These calculated values have been blurred a little, so none is exact

monoclinic Ga2O3, Zn-on-Ga substitution with N occupying one O site as its nearest neighbour; approximate HSE06; stabilization energy of the pair in N_O(0) + Zn_Ga(-1) → N_O–Zn_Ga(-1) -0.02 eV
polar orthorhombic HfO2, Mg_Hf substitution paired with substitutional Y on the Hf sublattice; approximate HSE06 (remark: the host may rearrange around Mg_Hf(+1)); complex binding energy, Mg_Hf(+1) + Y_Hf(-1) → Mg_Hf–Y_Hf(0) 0.2 eV
β-SiC, N_C-P_Si pair; approximate HSE06; binding energy (positive if they attract) (between neutral defects) -0.71 eV
wurtzite GaN (P63mc), Be on Ga's site next to Be on Ga's site; approximate HSE06; reaction energy gain for Be_Ga(-1) + Be_Ga(0) → Be_Ga–Be_Ga(-1) -0.14 eV
diamond (C), nearest-neighbour pair of substitutional Mg on the C site and the C vacancy; approximate HSE06; binding energy (positive if they attract) (between neutral defects) 9.23 eV